Estimates, from a fitted model

# ML-estimated enthalpy of formation from the elements [eV atom⁻¹]; ML-estimated volume per atom V₀ [Å³]; ML-estimated point of fusion [K]
LiH2ClS: -0.9 15.90 450
Gd3Sr4O4Cl9: -3.1 22.0 1400
SnH2: 0.20 16.87 300
TcHO4: -1.3 12.90 490
Ir6PdO13: -0.79 10.96 1600
PbSr2S4: -1.5 26.3 1300
Na2OsPdSe4: -0.61 22.2 970
Zr3Pr2Rb2O10: -3.5 15.19 2300
Y2Ta5Al3B8Ir8: -0.70 13.45 2100
KLiF2: -3.1 13.68 1000
Pt3Cu: -0.07 14.22 1600
Si3Sb4O12: -2.3 14.48 1300
IrCd2K2Br10: -1.1 32.0 660
Be2Sr3O5: -3.1 13.59 1900
O0.86Ir0.14: -0.24 14.63 400
Bi3K2: -0.38 38.5 740
Ba3Bi6Mn3O19Pb2: -1.8 15.16 1300
P42/mbc Sr3O4: -2.7 16.43 1800
OsF3: -1.5 13.02 800
FeAs2O6: -1.5 10.10 1300
VCa9Li7N10: -1.0 14.08 1400
CuSi: -0.04 14.02 940
PdY: -0.9 21.6 1700
Cu3Al: -0.18 12.40 1300